ML-r²SCAN+rVV10 gives amorphous Sc52H24Ta24 at 1.929 g/cm³ (remark: a learned potential made the glass) a formation energy of -0.1 eV/atom. ML-r²SCAN gives Fe$_{81}$Nb$_9$Ta$_{10}$ glass (remark: a learned potential made the glass) a formation energy of 0.1 eV/atom. ML-r²SCAN gives amorphous Fe57B37Nb6 (remark: a learned potential made the glass) a formation energy of -0.1 eV/atom. ML-r²SCAN+rVV10 predicts that Si$_{0.45}$Al$_{0.32}$La$_{0.23}$O$_{1.725}$ glass (remark: a learned potential made the glass) has a formation energy of -3.3 eV/atom.